Estimates for ideal, clean interfaces

surrogate r²SCAN+rVV10 gives Ir (001) on AlN (11−20) (remark: this method failed its lab check) a reversible work per unit area to separate the interface into two free surfaces of 3.13 J/m^2.
surrogate r²SCAN+rVV10 gives Ru₄Si₃ (001)/RbErS₂ (0001) (remark: this method failed a lab check: work of separation) a work per unit area to separate the interface into two free surfaces of 0.38 J/m^2.
surrogate r²SCAN+rVV10 gives Fm-3m Cu(100) on Cmcm VB(001) a work per unit area to separate the interface into two free surfaces of 3.8 J/m^2.
surrogate r²SCAN+rVV10 predicts that MgTe (10-10)/NiF₂ (100) has a work per unit area to separate the interface into two free surfaces of 0.5 J/m^2.
surrogate r²SCAN+rVV10 gives Sr₂Nb₂O₇ (010)/Bi₂Al₄O₉ (010) a work per unit area to separate the interface into two free surfaces of 0.74 J/m^2.
surrogate r²SCAN+rVV10 predicts that Ta₂B (001)/Pt₂Si (100) has a work per unit area to separate the interface into two free surfaces of 4.56 J/m^2.
surrogate r²SCAN+rVV10 gives Y₂C (0001)/TbVO₄ (100) (remark: this method failed a lab check: work of separation) a work per unit area to separate the interface into two free surfaces of 2.55 J/m^2.
surrogate r²SCAN+rVV10 predicts that ZrIr₃ (111)/Ti₃Al (0001) has a work per unit area to separate the interface into two free surfaces of 5.66 J/m^2.
surrogate r²SCAN+rVV10 predicts that ThP (100)/Pt₂Si (100) has a work per unit area to separate the interface into two free surfaces of 2.25 J/m^2.
surrogate r²SCAN+rVV10 predicts that ZrB₂ (0001)/Zn₂V₂O₇ (110) (remark: this method failed a lab check: work of separation) has a work per unit area to separate the interface into two free surfaces of 3.57 J/m^2.
surrogate r²SCAN+rVV10 predicts that ScAl₃ (110)/ScPt₃ (110) has a work per unit area to separate the interface into two free surfaces of 5.74 J/m^2.
surrogate r²SCAN+rVV10 predicts that Pm-3m CsBr(100) on Fm-3m KF(100) has a work per unit area to separate the interface into two free surfaces of 0.15 J/m^2.
surrogate r²SCAN+rVV10 gives CsF (100)/BaCu₂O₂ (001) a work per unit area to separate the interface into two free surfaces of 0.75 J/m^2.
surrogate r²SCAN+rVV10 predicts that Im-3m V(110) on I-43m Li3NbO4(110) (remark: this method failed a lab check: work of separation) has a work per unit area to separate the interface into two free surfaces of 1.72 J/m^2.
surrogate r²SCAN+rVV10 gives P4/mmm Ba2Nb5O9(001) on I-42d MgGeP2(001) (remark: this method failed a lab check: work of separation) a work per unit area to separate the interface into two free surfaces of 1.23 J/m^2.
surrogate r²SCAN+rVV10 gives LaGa₂ (10-12)/InP (100) (remark: this method failed a lab check: work of separation) a work per unit area to separate the interface into two free surfaces of 2.26 J/m^2.